Calculated results with some random noise added

Formula & Space group & System & Theory & Remark & Result \\
\hline
α-quartz SiO2 & - & C at a site normally held by Si in the first coordination shell of a vacancy on the Si sublattice & approximate HSE06 & C_Si–v_Si(-4) may not be converged; C_Si–v_Si can rearrange into a lower defect; v_Si(-4) may not be converged & binding energy (positive if they attract) (C_Si(0) + v_Si(-4) → C_Si–v_Si(-4)) 1.02 eV \\
α-Al2O3 & - & Zn replacing an Al atom paired with the Al vacancy & approximate HSE06 & Zn_Al–v_Al(0) can rearrange into a lower defect; Zn_Al–v_Al can rearrange into a lower defect; v_Al can rearrange into a lower defect & binding energy in the neutral charge state 0.85 eV \\
c-BAs & - & Si on the B sublattice and As substituting for B on neighbouring sites & approximate HSE06 & - & neutral binding energy 0.73 eV \\
InGaZnO4 & P2/m & 1NN complex of a vacant Ga site with the Hf-on-In substitution, an ordered alloy & approximate HSE06 & Hf_In–v_Ga(+3) can rearrange into a lower defect; the host may rearrange around Hf_In–v_Ga(+3); Hf_In–v_Ga can rearrange into a lower defect; the host may rearrange around v_Ga(0); v_Ga can rearrange into a lower defect & complex binding energy for total charge +3 1.3 eV \\
β-Ga2O3 & - & Li on Ga's site next to S on O's site & approximate HSE06 & - & binding energy (positive if they attract) (Fermi level at the conduction band's bottom) 0.1 eV \\
c-Si & - & complex of substitutional Sb on the Si sublattice and Se on the Si site & approximate HSE06 & - & binding energy (positive if they attract) (Fermi level at the conduction band's bottom) 0.76 eV \\
monoclinic HfO2 & - & first-neighbour pair formed by one Lu atom in place of a host Hf atom and substitutional C on the O site & approximate HSE06 & - & binding energy (positive if they attract) (C_O(+1) + Lu_Hf(-1) → C_O–Lu_Hf(0)) 0.47 eV \\
hafnon, HfSiO4 & - & F on O's site next to a vacancy of Si & approximate HSE06 & F_O–v_Si can rearrange into a lower defect; v_Si(-4) may not be converged; v_Si can rearrange into a lower defect & defect-pair binding energy for F_O(+1) + v_Si(-4) → F_O–v_Si(-3) 3.36 eV \\
HfZrO4 & Pc & Sc_Hf-H_i complex, an ordered alloy & approximate HSE06 & - & neutral binding energy 4.77 eV \\
hexagonal La2O3 & - & Al_La-V_O complex & approximate HSE06 & - & binding energy (positive if they attract) (Al_La(0) + v_O(+1) → Al_La–v_O(+1)) 0.52 eV \\
4H-SiC & P63mc & nearest-neighbor pair of a N_C substitution and a N atom occupying a C site & approximate HSE06 & - & stabilization energy of the pair in N_C(+1) + N_C(+1) + 2 e⁻ → N_C–N_C(0) 0.1 eV \\
Si2N2O & Cmc21 & C on N's site next to a vacancy of N & approximate HSE06 & C_N–v_N can rearrange into a lower defect; v_N can rearrange into a lower defect & binding energy (positive if they attract) (C_N(+1) + v_N(+1) → C_N–v_N(+2)) 0.44 eV \\
wurtzite GaN & - & S on N's site next to a vacancy of N & approximate HSE06 & - & binding energy (positive if they attract) (S_N(+1) + v_N(0) → S_N–v_N(+1)) 0.56 eV \\
wurtzite ZnO & P63mc & nearest-neighbor pair of nitrogen substituting for oxygen and chlorine at an oxygen site & approximate HSE06 & the host may rearrange around N_O(+3) & binding energy when E_F lies at the valence band's top -1.25 eV \\
diamond (C) & - & interstitial C next to interstitial H & approximate HSE06 & - & binding energy of the pair in charge state -1 3.36 eV \\
bixbyite Y2O3 & - & O_i-O_i complex & approximate HSE06 & - & charge-neutral pair binding energy 0.57 eV \\
bixbyite In2O3 & - & nearest-neighbour pair of C at a site normally held by O and substitutional F on the O site & approximate HSE06 & C_O–F_O(+7) may not be converged; C_O(+6) may not be converged & binding energy (positive if they attract) (C_O(+6) + F_O(+1) → C_O–F_O(+7)) -1.61 eV \\
wurtzite AlN & P63mc & nearest-neighbour configuration of the Sc-on-Al substitution and substitutional Zr on the Al site & approximate HSE06 & - & binding energy evaluated at the valence band's top 0.16 eV \\
bulk 2H-MoS2 & - & O substituting for S and O occupying one S site on neighbouring sites & approximate HSE06 & - & association energy for O_S(0) + O_S(0) → O_S–O_S(0) 0.22 eV \\
anatase TiO2 & I41/amd & Al_Ti substitutional defect adjacent to Nb occupying one Ti site & approximate HSE06 & - & energy gain upon Al_Ti(0) + Nb_Ti(+1) → Al_Ti–Nb_Ti(+1) 0.09 eV \\
zinc-blende ZnS & - & Al on Zn's site next to a vacancy of S & approximate HSE06 & - & fixed-charge binding energy (q = +3) -1.43 eV \\
zinc-blende GaSb & F-43m & tellurium substituting for antimony next to a missing antimony atom & approximate HSE06 & Te_Sb–v_Sb(0) can rearrange into a lower defect; the host may rearrange around Te_Sb–v_Sb(0); Te_Sb–v_Sb can rearrange into a lower defect; v_Sb(-1) can rearrange into a lower defect; v_Sb can rearrange into a lower defect & complex binding energy, Te_Sb(+1) + v_Sb(-1) → Te_Sb–v_Sb(0) 0.23 eV \\
ZB GaAs & - & zinc in place of one gallium atom next to the gallium vacancy & approximate HSE06 & Zn_Ga–v_Ga can rearrange into a lower defect; v_Ga can rearrange into a lower defect & binding energy (positive if they attract) (Fermi level at mid-gap) -0.37 eV \\
zinc-blende GaP & - & Te on the P sublattice and the Te-on-P substitution on neighbouring sites & approximate HSE06 & - & binding energy (positive if they attract) (Te_P(+1) + Te_P(+1) → Te_P–Te_P(+2)) -0.65 eV \\